Estimated by a model fitted to DFT

With surrogate HSE06, we obtain for the first-neighbour pair formed by one P atom in place of a host B atom and Ba at a site normally held by B in BN [F-43m] (remark: shallow levels aren't counted) a +2/+1 level relative to the VBM of 0.97 eV.
Calculations on the Lu_Hf-O_i pair in HfO2 [Pca21] with ML-predicted HSE06 (remark: shallow levels aren't counted) yield a +1/-1 thermodynamic level (from VBM) of 1.16 eV.